Rough figures, taken from calculations and perturbed at random

## wurtzite AlN, Li at the Al position neighboring interstitial H
approximate hybrid DFT (HSE06) results
complex binding energy for Li_Al^2- + H_i^+ → (Li_Al-H_i)^- (isolated defects minus complex): 2.71 eV

## wurtzite GaN, Sc at the Ga position neighboring Zn at the Ga position
approximate hybrid DFT (HSE06) results
complex binding energy for Sc_Ga^0 + Zn_Ga^0 → (Sc_Ga-Zn_Ga)^0 (isolated defects minus complex): -0.46 eV

## orthorhombic HfO2 [No. 29], Si at the Hf position neighboring Si at the Hf position
approximate hybrid DFT (HSE06) results
complex binding energy for Si_Hf^- + Si_Hf^- → (Si_Hf-Si_Hf)^2- (isolated defects minus complex): 1.82 eV

## hexagonal Si3N4 [No. 176], Ar hopping between interstitial positions, β-phase, q = 0
approximate hybrid DFT (HSE06) results
[0 0 1] migration barrier: 0.39 eV